Surrogate-model predictions

Crystal  Functional  Remark  Work of separation [J/m²]
orthorhombic Cr3C2(101) deposited on cuprite Cu2O(110)  ML-estimated r²SCAN+rVV10  this method failed a lab check: work of separation  2.42
hexagonal ScTe(10-13) deposited on cubic CoGa(110)  ML-estimated r²SCAN+rVV10  -  2.19
cubic Pd16S7(110) deposited on half-Heusler HoNiSb(110)  ML-estimated r²SCAN+rVV10  this method failed a lab check: work of separation  2.77
B2 TiRe(100) deposited on cubic RuAl(110)  ML-estimated r²SCAN+rVV10  -  4.94
orthorhombic Co2Si(100) deposited on α2-Ti3Al(10-10)  ML-estimated r²SCAN+rVV10  -  5.32
Ga(010) on NiGe(011) (MnP structure)  ML-estimated r²SCAN+rVV10  this method has passed no lab check, and failed one on pairs that react  2.03
Ce(111) on top of TiO2-terminated SrTiO3(001)  ML-estimated r²SCAN+rVV10  this method failed a lab check: a work of adhesion's change between two substrates  2.39
hexagonal AlB2(0001) deposited on trigonal Sb2Te(0001)  ML-estimated r²SCAN+rVV10  -  0.56
cubic Rb2Se(111) deposited on α-B6O(01-12)  ML-estimated r²SCAN+rVV10  -  0.76
Pnma SrZnO2(100) on R-3m RbTmO2(0001)  ML-estimated r²SCAN+rVV10  -  1.03
NaCl-type TbTe(100) deposited on B2 PrMg(100)  ML-estimated r²SCAN+rVV10  -  1.28
Pm-3m Ni3Ge(111) on P4/mmm TiAl(101)  ML-estimated r²SCAN+rVV10  -  4.01
MoSi2-type TaNi2(001) deposited on orthorhombic CaSO4(010)  ML-estimated r²SCAN+rVV10  this method failed a lab check: work of separation  0.73
orthorhombic Ag2GeS3(100) deposited on tetragonal CuAlS2(101)  ML-estimated r²SCAN+rVV10  -  0.43
Pnma Ir2Si(001) on Fm-3m CaS(100)  ML-estimated r²SCAN+rVV10  this method failed a lab check: work of separation  1.37
bcc Cs(111) deposited on zinc-blende ZnTe(111)A  ML-estimated r²SCAN+rVV10  this method failed a lab check: work of separation  1.16
orthorhombic Ni2Ge(100) deposited on orthorhombic TaVO5(100)  ML-estimated r²SCAN+rVV10  this method failed a lab check: work of separation  0.7
hexagonal Re(0001) deposited on rhombohedral KNdS2(0001)  ML-estimated r²SCAN+rVV10  this method failed a lab check: work of separation  0.5
Im-3m W(111) on Fm-3m Fe3Si(111)  ML-estimated r²SCAN+rVV10  -  5.72
Ba(110) on HfSiO4(100) (zircon structure)  ML-estimated r²SCAN+rVV10  this method failed a lab check: a work of adhesion's change between two substrates  0.89
tetragonal Ta2B(101) deposited on orthorhombic W2C(010)  ML-estimated r²SCAN+rVV10  -  5.25
P63/mmc Ti2GaC(0001) on Pnma Fe3C(010)  ML-estimated r²SCAN+rVV10  -  4.6
Fm-3m Ag(111) on Pbcn MgTe2O5(010)  ML-estimated r²SCAN+rVV10  this method failed a lab check: work of separation  0.7
hexagonal PtSb(10-11) deposited on B2 HoRh(110)  ML-estimated r²SCAN+rVV10  -  2.7
P63/mmc Mg(0001) on P41212 SiO2(001)  ML-estimated r²SCAN+rVV10  this method failed a lab check: work of separation  1.97
Pb(111) on top of AlF3(11−20)  ML-estimated r²SCAN+rVV10  this method failed a lab check: a work of adhesion's change between two substrates  0.24
ferroelectric orthorhombic HfO2(100) deposited on rhombohedral BaSnF6(10-10)  ML-estimated r²SCAN+rVV10  -  1.34
monoclinic LaNbO4(110) deposited on trigonal SrMg2N2(10-11)  ML-estimated r²SCAN+rVV10  -  1.06
monoclinic Ni5Ge3(100) deposited on cubic ScPtSb(100)  ML-estimated r²SCAN+rVV10  this method failed a lab check: work of separation  2.65
Pnma Ca2SiO4(100) on Pnma SrY2O4(001)  ML-estimated r²SCAN+rVV10  -  1.24
α-Al(111) deposited on trigonal CaMg2As2(10-11)  ML-estimated r²SCAN+rVV10  this method failed a lab check: work of separation  0.71
tetragonal TiH2(112) deposited on hexagonal BaAgP(0001)  ML-estimated r²SCAN+rVV10  this method failed a lab check: work of separation  0.69